To the reader: each result here is what a machine-learned model estimates the named functional would give, not a calculation or measurement. Some random noise has been added.

ML-r²SCAN+rVV10 work of separation (relaxed, with the impurity staying on whichever surface gives the lower energy) for TiN(001) deposited over 8.8 N atoms per square nanometre on TaN-ended Ta2N(-12-11) (remark: this method has passed no lab check, and failed one on pairs that react): 0.3 J/m^2.
Using ML-HSE06, we find that the E_bind (neutral pair from neutral constituents, energy cost of separating the pair) for a substitutional arsenic impurity at the antimony site adjacent to a substitutional oxygen impurity at the antimony site (As_{Sb}–O_{Sb}) in zinc-blende GaSb (F4̄3m, #216) is -0.04 eV.
What does ML-r²SCAN give for the segregation energy of substitutional As on the Si site placed at the Ga-on-Si(111) interface (remark: an idealized interface)? about -0.8 eV.
With exchange and correlation described by ML-HSE06, the Eb (energy cost of separating the pair) for neutral pair from neutral constituents for Te on C's site next to interstitial F in 4H-SiC (P63mc) is 2.59 eV.
The ML-r²SCAN prediction for the relaxed separation work of Zn(0001) deposited over O at a coverage of 0.60 ML on rutile-type SiO2(100) (remark: not checked against measurements) is 0.8 J/m^2.
With exchange and correlation described by ML-r²SCAN, the best-site segregation energy (interface minus semiconductor interior) for the S_Si substitutional defect sitting between the Rh2Si film and the Si(110) surface (remark: an idealized interface) is -2.03 eV.
Density functional theory with ML-HSE06 puts the pairing energy for neutral defects (energy released on pairing) for a complex of interstitial Zr and a Re atom occupying a Ge lattice site in zinc blende SiGe (an ordered alloy) at 2.2 eV.
The ML-HSE06 functional places the association energy (isolated defects minus complex) for neutral pair from neutral constituents for a Sn–Ba defect pair (Sn_Zn–Ba_Zn) in wurtzite ZnO at 0.6 eV.
